- amorphous Al0.5Ta0.5O1.71N0.19 on GaP: ML-r2SCAN with hybrid band edges (remark: a learned potential made the glass; this method failed a lab check) electron barrier 0.92 eV